These notes report only estimates from a machine-learned model of what the named methods would give, not calculations or measurements. Some random noise has been added.

We report the ML-HSE06 defect-defect binding energy for the N vacancy next to F at a site normally held by O in orthorhombic Si2N2O (remark: all defects neutral) as 3.8 eV.
In the ML-HSE06 description of the nearest-neighbour configuration of the S_Ge substitutional defect and Na substituting for Ge in germanium, the binding energy (separated minus paired, all defects neutral) is 3.34 eV.
Evaluating the relaxed separation work (lower of the values for leaving the impurity on the film or on the substrate) for aluminium diboride-type ScB2(10-11) coated with Cu(001), with 8.4e14 S atoms per square centimetre at the boundary (remark: this method has passed no lab check, and failed one on pairs that react) with ML-r2SCAN+rVV10 gives about 1.6 J/m².
The entry for an interstitial S atom at the NiGa/SiGe(110) interface (remark: an idealized interface) records the ML-r2SCAN interfacial segregation energy (energy at the preferred interface site, taking the semiconductor interior as zero) as about -2.5 eV.
For Pt(111)/rock salt-type MgO(110) with 2/3 ML of Mn between film and substrate (remark: this method failed a lab check: a work of adhesion's change between two substrates), ML-r2SCAN+rVV10 gives the work of separation (relaxed separated slabs minus the joined interface, per unit area, with the impurity on its preferred side) as about 3.0 J/m².
What does ML-HSE06 give for the defect binding energy (pair and separate parts all uncharged, positive means bound) of an extra Ni atom between lattice sites paired with the Au_B substitutional defect at nearest-neighbour distance in zinc-blende BAs? 2.19 eV.
Note that the ML-HSE06 pair binding energy (neutral charge states, negative if unbound) for the 1NN complex of La on the Be sublattice with C substituting for O in BeO is 6.4 eV.
Estimated pair binding energy (energy of the isolated neutral defects minus that of the neutral pair) for Cl substituting for O immediately neighbouring substitutional Bi on the La site in La2O3 (P-3m1) (ML-HSE06): -0.6 eV.
